# Learned estimates of DFT results for possibly hypothetical materials (not calculations)

ML-DFT-r2SCAN predicts that HoPdSn (Pnma) has a ρ × λ (best axis) of 13.7 ×10⁻¹⁶ Ω m².
ML-DFT-r2SCAN predicts that SrCaCuBa3 (Fmmm) has an atomization energy per atom of 2.30 eV per atom.
ML-DFT-r2SCAN gives IrAu (Pm-3m) an imaginary part of the interband dielectric function at 3 eV of 13.3.
ML-DFT-r2SCAN gives Pb2ZrO5 (P21/c) a c-axis hole mass m_h,c of 3.0 mₑ.
ML-r2SCAN with HSE06 band edges predicts that S on O's site in MgSe2O5 (Pbcn) (in the growth that favours it most) (remark: further charges may be stable) has a formation energy in the +1 charge state with the Fermi level at the valence band maximum of 2.81 eV.
ML-r2SCAN+rVV10 predicts that tetragonal Na3CsH4 (I4/mmm) has an atomization energy per atom of 1.92 eV per atom.
ML-DFT-r2SCAN gives tetragonal Pd6FeCo (P4/mmm) a degree of spin polarization of the current of 55 %.
ML-r2SCAN+rVV10 shifted to the HSE06 gap gives KNa2Ti2Br7 (Imm2) a maximum theoretical PV efficiency for a 0.5-micrometer-thick absorber (direct absorption only) of 4.4 %.